ML estimates for materials that may not exist (not calculations)

At the ML-r2SCAN+rVV10 level, a trigonal Zr4Fe6As2Pd3S16(01-12) slab (space group P-3m1) shows a surface energy per unit area of 0.78 J m-2.

At the ML-r2SCAN level, a SrI2-type CaCl2(2 1 1) slab shows a surface energy per unit area of 0.34 J m-2.

At the ML-r2SCAN level, a tetragonal UPt2Ge2(1 0 0) slab (space group P4/nmm) shows a surface energy per unit area of 1.20 J m-2.

According to ML-r2SCAN, the (11-2) surface of CaScZr3N5 (space group C2/m) has a surface energy per unit area of 1.32 J m-2.

According to ML-r2SCAN+rVV10, the (111) surface of ZnPtS2 (space group Pbcn) has a surface energy per unit area of 0.89 J m-2.

At the ML-r2SCAN level, a tetragonal Ca7Pt4Sn13(2 1 0) slab (space group P4/m) shows a surface energy per unit area of 0.75 J m-2.

At the ML-r2SCAN+rVV10 level, a monoclinic La4SiSbSe2(1 1 1) slab (space group P2/m) shows a surface energy per unit area of 0.72 J m-2.

At the ML-r2SCAN level, a trigonal Zn7In17HgSbO36(0001) slab (space group P-3m1) shows a surface energy per unit area of 0.76 J m-2.